Machine-learning estimates, not calculations

hexagonal La2O3 (P-3m1), complex of Br replacing an O atom and substitutional Lu on the La sublattice by estimated HSE06 => binding energy (attraction positive) for Br_O(+1) + Lu_La(0) → Br_O–Lu_La(+1) 0.43 eV
α-quartz GeO2 (P3121), La_Ge-S_O pair by ML-predicted HSE06 => pair binding energy at total charge -1 0.36 eV
cubic Sc2O3, first-neighbour pair formed by W occupying one Sc site and one Hf atom in place of a host Sc atom by ML-predicted HSE06 (remark: shallow levels aren't counted) => 0/-1 thermodynamic level (from VBM) 5.09 eV
diamond cubic Si (Fd-3m), extra Mn atom between lattice sites as a nearest neighbour of substitutional Ag on the Si site by surrogate HSE06 (remark: shallow levels aren't counted) => ε(0/-1) above the valence band maximum 0.97 eV
bixbyite In2O3, single Zr atom replacing In immediately neighbouring Li at a site normally held by In by ML-HSE06 => charge-neutral pair binding energy 2.28 eV
BAs, interstitially diffusing Ca carrying total charge +2, zinc-blende by ML-r2SCAN => migration barrier 2.02 eV
wurtzite GaN, As on Ga's site next to O on N's site by surrogate HSE06 => binding energy (positive if they attract) (between neutral defects) 0.88 eV
zinc-blende InP, -5 state of K_In + V_In complex by ML-estimated r2SCAN => hopping barrier for long-range diffusion 1.99 eV
c-BN, complex of W at a site normally held by B and F on the N sublattice at nearest-neighbour separation by ML-estimated HSE06 => energy lowering upon pairing, F_N(0) + W_B(+1) → F_N–W_B(+1) 2.85 eV
HfO2 (Pca21), Te in place of one O atom beside C replacing an O atom by ML-predicted HSE06 => binding energy with the Fermi level at mid-gap 1.87 eV
θ-Al2O3, 1NN complex of one Ti atom in place of a host Al atom with interstitial Mn by ML-predicted HSE06 => binding energy evaluated at mid-gap 0.15 eV
diamond, F at a site normally held by C immediately neighbouring As occupying one C site by ML-predicted HSE06 => binding energy of the pair in charge state +1 2.38 eV